Neural-network predictions for materials that may not exist (not first-principles results).

When C<sub>4</sub>CdN<sub>4</sub>S<sub>4</sub>Zn in P1 is calculated with ML-DFT (r2SCAN), the splitting of the top two valence bands is 0.051 eV.